Compound; Theory; Remark; Formation energy relative to the pure elements [eV per atom]
amorphous W53Ta47 oxide; ML-r²SCAN+rVV10; a learned potential made the glass; -2.57